Properties predicted by machine learning for real and hypothetical materials (not first-principles results).

We ran ML-HSE06 on ZnNiP2O7 (C2) and found that its normal-incidence reflectance below the band gap is 0.073.
When Nb2O5 (niobium pentoxide) (Pmmn) is calculated with ML-HSE06, the normal-incidence reflectance below the band gap is 0.130.
We ran ML-HSE06 on Mg5CdO6 (C2/m) and found that its normal-incidence reflectance below the band gap is 0.082.
We ran ML-r2SCAN and r2SCAN+rVV10 on BiSbAs2Se (R3m) and found that its normal-incidence reflectance below the band gap is 0.442.
We ran ML-HSE06 on Sc4InN5 (I-4m2) and found that its normal-incidence reflectance below the band gap is 0.219.
When K2SO3 (potassium sulfite) (P-3) is calculated with ML-r2SCAN, the normal-incidence reflectance below the band gap is 0.0448.
When Mg10InAgTe9Se3 (P2_1/c) is calculated with ML-r2SCAN+rVV10 and PBEsol+U, the normal-incidence reflectance below the band gap is 0.189.
We ran ML-r2SCAN and r2SCAN+rVV10 on Mn2AlGa3Cl16 (C2/c) and found that its normal-incidence reflectance below the band gap is 0.0668.
We ran ML-r2SCAN+U and HSE06 on GdTeO4 (Pnc2) and found that its normal-incidence reflectance below the band gap is 0.121.
We ran ML-PBEsol+U on Ta8Zn7Co4CuO32 (C2/c) and found that its normal-incidence reflectance below the band gap is 0.155.
When Ag3VSe3S (Cm) is calculated with ML-r2SCAN and r2SCAN+rVV10, the normal-incidence reflectance below the band gap is 0.205.
When Mg30CdZnS32 (P4/mmm) is calculated with ML-HSE06, the normal-incidence reflectance below the band gap is 0.147.
We ran ML-HSE06 on Cu3TaTeSe2S (Cm) and found that its normal-incidence reflectance below the band gap is 0.185.
When NaReO4 (sodium perrhenate) (P-1) is calculated with ML-HSE06, the normal-incidence reflectance below the band gap is 0.0569.
We ran ML-HSE06 on CaCu2O3 (Cmmm) and found that its normal-incidence reflectance below the band gap is 0.140.
When ordered AlAs0.5P0.5 (P-4m2) is calculated with ML-r2SCAN, the normal-incidence reflectance below the band gap is 0.224.
We ran ML-HSE06 on Ag2PdS2 (Immm) and found that its normal-incidence reflectance below the band gap is 0.266.
When Cs2CdGeTe4 (C2/c) is calculated with ML-r2SCAN+rVV10 and HSE06, the normal-incidence reflectance below the band gap is 0.164.
We ran ML-HSE06 on Sr2MgSi2O7 (strontium magnesium disilicate) (P2_1/m) and found that its normal-incidence reflectance below the band gap is 0.0568.
When SrZnCrO5 (C2/m) is calculated with ML-r2SCAN, the normal-incidence reflectance below the band gap is 0.109.
When Ba6InCr(BO3)6 (R-3) is calculated with ML-HSE06, the normal-incidence reflectance below the band gap is 0.080.
When MgSc16Be7Se32 (P-1) is calculated with ML-HSE06, the normal-incidence reflectance below the band gap is 0.204.
We ran ML-r2SCAN and r2SCAN+rVV10 on AlGeSe (R-3m) and found that its normal-incidence reflectance below the band gap is 0.217.
When NbVO5 (Pc) is calculated with ML-HSE06, the normal-incidence reflectance below the band gap is 0.134.
When Li9NiCo5Si5O20 (Pc) is calculated with ML-HSE06, the normal-incidence reflectance below the band gap is 0.070.
We ran ML-HSE06 on Ca3ZnSi3NiMoO14 (P-1) and found that its normal-incidence reflectance below the band gap is 0.089.
When ZnSeF6 (P6_3mc) is calculated with ML-HSE06, the normal-incidence reflectance below the band gap is 0.0491.
We ran ML-r2SCAN and r2SCAN+rVV10 on Ce6Sm4I9N5Cl6 (C2/m) and found that its normal-incidence reflectance below the band gap is 0.153.
When SnP2 (P2_13) is calculated with ML-HSE06, the normal-incidence reflectance below the band gap is 0.357.
When InRhSe3 (R-3) is calculated with ML-r2SCAN and r2SCAN+rVV10, the normal-incidence reflectance below the band gap is 0.370.
We ran ML-r2SCAN and r2SCAN+rVV10 on NaSmS2 (R-3m) and found that its normal-incidence reflectance below the band gap is 0.143.
When LiZn3SbO6 (R-3c) is calculated with ML-r2SCAN, the normal-incidence reflectance below the band gap is 0.105.